an ML model of a dielectric-dependent hybrid + SOC predicts that an AgNbO₃/SrHfO₃ heterostructure, strained to GdScO₃ (001) (remark: this method failed a lab check) has a band offset CBM(SrHfO₃) − CBM(AgNbO₃) of 2.91 eV. ML-r²SCAN+rVV10 gives LaAl6In2AgTe13 in F-43m a formation energy per atom of -0.54 eV atom⁻¹. ML-DFT-r2SCAN gives NaTmW2O8 in P2/c a conduction-band effective mass of 5.0 mₑ. ML-r²SCAN+rVV10 with HSE06 band edges gives V(110) on AlF3(11−20) (rhombohedral trifluoride structure) an electron barrier height of 3.35 eV. ML-DFT-r2SCAN gives the (210) surface of BaCdBN2F in Pnma an E_vac − E_VBM of 4.23 eV. ML-r²SCAN+rVV10 with HSE06 band edges predicts that CaO₂(001) (I4/mmm) covered by Sr₃SiO₅(101) (P4/ncc) has a band offset VBM(Sr₃SiO₅) − VBM(CaO₂) of 0.49 eV. ML-r²SCAN+rVV10 with HSE06 band edges gives 1L-ZrSe₃ on a TiN(100) electrode (remark: this method failed a lab check) an electron barrier height of 0.34 eV. an ML model of a learned potential predicts that amorphous As92Mg8 oxide has a dens. of 3.49 g/cm³. ML-r²SCAN+rVV10 predicts that the (011) surface plane of WSe₃ in Immm has a surface energy γ of 0.18 J/m2. ML-DFT-r2SCAN gives the (0001) surface of RbHg2(BO3)F2 in R32 a surface energy γ of 0.18 J/m2. ML-r²SCAN+rVV10 gives the (21-30) surface of InSi2Sb in P63cm an E_vac − EF of 4.53 eV. ML-r²SCAN+rVV10 predicts that Tl₃PS₄ in Pnma has a conduction-band effective mass of 0.74 mₑ. ML-r²SCAN+rVV10 gives SiSe₂(100) (Ibam) deposited on SnO₂(110) (P4₂/mnm) (remark: this method failed a lab check) a W_sep of 0.31 J/m2. ML-r²SCAN with HSE06 band edges predicts that an oxygen vacancy in Sr₂Zn₂O₂SeS in P3m1 (Δμ at the growth limit of lowest defect ΔHf) (remark: further charges may be stable) has a formation energy with the Fermi level at midgap of 1.58 eV. ML-DFT-HSE06 gives Mg₃AlRuO₅F₃ in Pnma a high-frequency dielectric constant of 3.26. ML-r²SCAN+rVV10 with HSE06 band edges gives Ba₂ZrO₄(001) (I4/mmm) covered by Ca₄As₂O(001) (I4/mmm) a band offset VBM(Ca₄As₂O) − VBM(Ba₂ZrO₄) of 3.01 eV. ML-r²SCAN+rVV10 gives a-Se₀.₄₇Te₀.₂₆Si₀.₂P₀.₀₇ (remark: a learned potential made the glass) a formation energy of -0.18 eV atom⁻¹. ML-r²SCAN+U gives Ba₂Sn₃(P₂O₇)₂ in P1̄ a conduction-band effective mass of 1.52 mₑ. ML-r²SCAN+rVV10 gives Fm-3m ScSb(100) on F-43m YNiBi(110) (remark: this method failed a lab check) a W_sep of 1.36 J/m2. ML-r²SCAN+rVV10 predicts that ordered Cd₀.₂₅Mg₀.₇₅Te in I4̄2m has an estimated Eg of 2.54 eV. ML-r²SCAN with HSE06 band edges gives CuGa₂ on a CdTe(110) substrate (remark: this method failed a lab check) an electron barrier height of 0.26 eV. ML-DFT-r2SCAN predicts that the (111̄) surface plane of Y₃In₃B₄Ir₄Pd₆ in P1 has a surface energy γ of 1.55 J/m2. ML-DFT-r2SCAN gives Hf and S on each other's sites in HfS2 in Pnnm (charge: 0) a formation energy of a pair of neighbouring anti-site defects of 9.03 eV. ML-r²SCAN+U gives Sr₂LaMoO₆ in P2₁/c a hole effective mass of 5.2 mₑ. ML-r²SCAN+rVV10 predicts that a-Zn₀.₇₁In₀.₂₂P₀.₀₇O₁.₂₂ (remark: a learned potential made the glass) has a Young's modulus of 92 GPa. ML-DFT-r2SCAN gives Cu3MoO6 in Ia-3 a high-frequency dielectric constant of 7.67. ML-r²SCAN+rVV10 with HSE06 band edges gives ZnO(112̄0) with a Fe(110) overlayer an electron barrier height of -0.10 eV. ML-DFT-HSE06 gives CsRbHg₂IrO₆ in P1̄ an estimated Eg of 2.04 eV. ML-r²SCAN+rVV10 gives 1L-WSSe (Se side down) on an Al(111) electrode an unrelaxed work of separation W_sep of 0.38 J/m2. ML-DFT-r2SCAN predicts that Sr₂₆Zn₁₂CeO₄₀ in Cm has a formation energy per atom of -2.57 eV atom⁻¹. ML-DFT-r2SCAN gives the (301) surface plane of SiSb₃ in Im3̄ a meta-GGA (r2SCAN) adsorption energy for *C of 3.63 eV. ML-DFT-r2SCAN gives Sr₂MgRh₂ in Immm a Drude plasma frequency of 3.84 eV.